Approximate values from a learned model.

ML-r2SCAN+rVV10 predicts that the CoSi2(110) (fluorite type)/Hf(0001) interface has an interface spacing of 2.08 Å.